Estimates, from a fitted model

# ML-estimated band gap [electron-volts]; ML-estimated mean atomic volume [Å³]; ML-estimated shear modulus [GPa]; ML-estimated heat of formation [eV per atom]; ML-estimated melting temperature T_m [K]
Sn2Sb2O7 (Fd-3m) | 3.19 13.31 68 -1.74 1441
Sr1.9Ca0.1NiWO6 | 3.16 12.23 69 -2.63 2192
La0.98Re0.8Sb0.2O3 | 1.09 13.69 57 -2.68 1907
SnH5CCl1.86Br1.14N2 | 3.04 16.08 5.8 -0.45 467
Hg0.99Ni0.01S | 1.75 24.0 13.4 -0.27 890
EuSmAgSe3 | 1.69 25.8 25.3 -1.71 1464
Ba2TiCu2Se5 | 0.92 24.1 26.2 -1.38 1413
CuInS1.8Se0.2 | 1.37 21.4 25.5 -0.60 1279
RbAsPbO4 | 3.89 17.79 18.1 -1.66 1098
Ag2FeInSe4 | 1.12 25.6 14.0 -0.38 1060
Na0.5Ge0.2Si0.8Pb1.75S4 | 2.21 24.2 16.6 -0.72 1050
B(IO3)3 | 3.90 14.27 17.5 -0.67 647
RbNaCO3 | 5.92 14.25 18.4 -1.97 982
HLiSeS4 | 2.40 20.3 7.6 -0.30 423
CrB2(SrO2)6 | 2.50 14.23 34.1 -2.95 1682
Al0.3In1.7PbS4 | 1.89 23.0 23.3 -0.74 1143
Li2S0.8Se0.2 | 4.04 15.90 32.1 -1.51 1547
HgAg2GeS4 (Pmn21) | 1.80 22.7 16.7 -0.29 1090
SrAg2GeTe4 | 0.83 30.2 12.6 -0.55 1030
Sm0.9Pr0.1CrO3 | 3.09 11.41 104 -3.17 2615
AuAlS2 | 2.88 19.67 27.7 -0.82 1362
PrNd3Mg3As4O7 | 1.72 16.62 52 -2.60 1676
Sn0.98Re0.02Se2 | 1.09 25.8 18.6 -0.41 927
Lu2ZrO5 | 5.28 13.39 78 -3.87 2729
Al1.6Ga0.4O3 | 7.46 9.14 125 -3.24 2087
MnTlVO4 | 1.98 15.41 23.6 -2.03 1232
In0.98AgBi0.02Se2 | 1.23 27.3 13.5 -0.45 1166
Pr2S2IBr | 3.00 29.9 18.0 -2.23 1460
CeCd3Sb3 | 0.24 29.4 21.8 -0.45 1072
CdHg2Te3 | 0.24 33.7 14.6 -0.27 986
La3Mg2Co3SnSe13 | 0.90 23.9 24.8 -1.24 1294
MgGa2Se2S2 | 2.88 22.8 21.5 -1.11 1270